Estimated by a model fitted to DFT

ML-estimated r2SCAN gives W_int, q = +4 in wurtzite GaN a kinetic barrier to long-range diffusion of 1.46 eV.
ML-predicted HSE06 predicts that a complex of a Ca atom occupying a Ti site and La substituting for Sr in tetragonal SrTiO3 has a binding energy at E_F = the conduction band's bottom of -0.05 eV.
ML-predicted HSE06 predicts that P on O's site next to a vacancy of O in polar orthorhombic HfO2 (remark: shallow levels aren't counted) has a E(+7/+5) − E_VBM of 1.53 eV.
ML-estimated HSE06 predicts that the Al_i defect with Li at an interstitial site as its nearest neighbour in wurtzite AlN [P63mc] has an equilibrium binding energy at the conduction band's bottom of 1.49 eV.
ML-HSE06 gives a pair made of Al at the Ge position and vanadium at the Ge position in zinc blende Si<sub>0.5</sub>Ge<sub>0.5</sub> [F-43m] (an ordered alloy) a pairing energy (Al<sub>Ge</sub> (q = -1) + vanadium<sub>Ge</sub> (q = -1) -> (Al<sub>Ge</sub>–vanadium<sub>Ge</sub>) (q = -2), energy cost of separating the pair) of -0.28 eV.
ML-predicted HSE06 gives a nearest-neighbor pair of a Fe_Al substitution and a Fe_Al substitution in α-Al2O3 a E_B (neutral) of 0.29 eV.
ML-predicted HSE06 gives an empty Ga lattice site with Y occupying one Ga site as its nearest neighbour in beta-Ga2O3 (remark: shallow levels aren't counted) a thermodynamic +1/0 level above the valence band of 1.16 eV.
ML-estimated HSE06 predicts that the 1NN complex of one Au atom in place of a host Si atom with a single N atom replacing C in 3C-SiC [F-43m] has a binding energy (attraction positive) for Au_Si(0) + N_C(+1) → Au_Si–N_C(+1) of 0.75 eV.
ML-estimated HSE06 gives an interstitial H atom directly beside Ca on the Si sublattice in β-Si3N4 a complex binding energy, Ca_Si(-2) + H_i(-1) → Ca_Si–H_i(-3) of -0.7 eV.
ML-estimated HSE06 predicts that a nearest-neighbor pair of a Re atom occupying an In site and As substituting for P in zinc-blende InP [F-43m] (remark: shallow levels aren't counted) has a +2/+1 ionization level above the VBM of 0.57 eV.
ML-estimated HSE06 predicts that a complex of lanthanum replacing a hafnium atom and lutetium at a hafnium site in hafnon, HfSiO4 has a binding energy for all-neutral constituents of 0.38 eV.
ML-HSE06 gives a Cu interstitial next to a Mn interstitial in silicon an association energy for Cu_i(+1) + Mn_i(+1) → Cu_i–Mn_i(+2) of 0.1 eV.
surrogate HSE06 predicts that Sc in place of one B atom beside an Al_B substitution in bulk hexagonal BN has a pair binding energy at total charge 0 of 0.09 eV.
estimated HSE06 gives the 0 state of Te_i in ZnSe (zinc-blende) a long-range migration barrier of 0.85 eV.
ML-HSE06 gives the Sb_In-W_In complex in bixbyite In2O3 [Ia-3] a binding energy of the +3 complex of -0.86 eV.
ML-estimated HSE06 predicts that a nearest-neighbor pair of a vacancy on the Mo site and an Al_Mo substitution in 2H-MoS2 has a fixed-charge binding energy for Al_Mo(-1) + v_Mo(0) + h⁺ → Al_Mo–v_Mo(0) of 1.17 eV.
ML-estimated HSE06 gives N on C's site next to interstitial Cr in C [Fd-3m] a binding energy (positive if they attract) (N_C(-1) + Cr_i(0) → N_C–Cr_i(-1)) of 3.47 eV.
ML-predicted r2SCAN predicts that Cd migration by the vacancy mechanism in La2O3 [P-3m1] (hexagonal, on La's site, paired with a vacancy of La, charge -4) has a kinetic barrier to long-range diffusion of 1.4 eV.
surrogate HSE06 gives a Ba_Zr substitution paired with niobium replacing a zirconium atom in monoclinic ZrO2 a binding energy evaluated at the conduction band's bottom of -0.23 eV.
ML-predicted HSE06 predicts that the nearest-neighbour configuration of substitutional Se on the O site and one Zr atom in place of a host Si atom in quartz (SiO2) [P3221] has a binding energy of the +3 complex of 2.58 eV.
surrogate HSE06 predicts that a single Si atom replacing In with Fe at an interstitial site as its nearest neighbour in crystalline InGaZnO4, with Ga and Zn ordered in rows has a reaction energy gain for Si_In(+1) + Fe_i(+3) → Si_In–Fe_i(+4) of -0.37 eV.
ML-estimated r2SCAN gives the 0 state of diffusing Co interstitials in ZnS [F-43m] (zinc-blende) a migration barrier of 0.4 eV.
surrogate r2SCAN gives As_i in the +1 charge state in GeO2 (rutile) a kinetic barrier to long-range diffusion of 0.75 eV.
ML-predicted HSE06 predicts that interstitial As atoms in charge state +5 in MgO (rock-salt) has an energy barrier for diffusion (excluding formation) of 3.24 eV.
surrogate r2SCAN predicts that Sr hopping via vacancies in BAs [F-43m] (zinc-blende, on B's site, paired with a vacancy of B, charge +2) has an activation energy for migration of 3.6 eV.
surrogate HSE06 gives a Hf_Zr substitution beside F on the O site in HfZrO4 [Pc] (an ordered alloy) (remark: shallow levels aren't counted) a -2/-3 level relative to the VBM of 5.39 eV.
ML-estimated r2SCAN predicts that the -6 state of Be on Ti moving with a neighbouring V_Ti in rutile TiO2 has a long-range migration barrier of 1.48 eV.
ML-predicted r2SCAN predicts that the W_Si–V_Si complex in CoSi2 [Fm-3m] (fluorite-type) has a migration enthalpy of 2.48 eV.
estimated r2SCAN gives mobile interstitial Lu in the +3 charge state in wurtzite ZnO a migration barrier of 1.21 eV.
estimated HSE06 predicts that O on As's site next to Se on As's site in zinc-blende GaAs [F-43m] has a binding energy (positive if they attract) (between neutral defects) of 1.16 eV.
ML-estimated HSE06 predicts that a complex of gallium at a beryllium site and a Ta_Be substitution in wurtzite BeO [P63mc] (remark: shallow levels aren't counted) has a E(+3/+2) − E_VBM of 3.3 eV.